Estimates for ideal, clean interfaces

[ML-predicted r²SCAN+rVV10] Pm-3m FeCo(110) on Pnma Ni2Si(100): work of interfacial separation = 4.2 J m⁻²
[ML-predicted r²SCAN+rVV10] LaInO₃ (100) on a BaMoO₄ (001) substrate: work of interfacial separation = 0.9 J m⁻²
[ML-predicted r²SCAN+rVV10] PrCd (111) on a GdGaO₃ (110) substrate (remark: this method failed a lab check: work of separation): work of interfacial separation = 1.9 J m⁻²
[ML-predicted r²SCAN+rVV10] VB₂ (101̄2) on a PtSi (100) substrate: work of interfacial separation = 4 J m⁻²
[ML-predicted r²SCAN+rVV10] MgB₂ (101̄1) on a Ta₂Ni (110) substrate: work of interfacial separation = 4.7 J m⁻²
[ML-predicted r²SCAN+rVV10] Sc₅Si₃ (0001) on a CuS (0001) substrate: work of interfacial separation = 3.9 J m⁻²
[ML-predicted r²SCAN+rVV10] Hf (101̄0) on a Lu (0001) substrate: work of interfacial separation = 3.3 J m⁻²
[ML-predicted r²SCAN+rVV10] K (110) deposited on β-gallia-type Ga₂O₃ (100) (remark: this method failed a lab check: a work of adhesion's change between two substrates): work of separation (WoS) = 0.8 J m⁻²